{"compound": "rhombohedral Hf8ZrN6", "space_group": "R-3, rhombohedral", "method": "ML-r²SCAN+rVV10", "G-modulus [GPa]": 114}